Approximate values from a learned model (not first-principles results)

Crystal	Space group	Theory	Energy separation to the next conduction band [eV]
BaLaBS4	P21/m	ML-r²SCAN	0.49
Sr3SiAs4	Pnma	ML-r²SCAN	0.00
orthorhombic GaNdSrO₄	P2₁2₁2₁, #19	ML-r²SCAN	0.26
orthorhombic TiRaSi₃O₉	P222₁, #17	ML-r²SCAN	0.00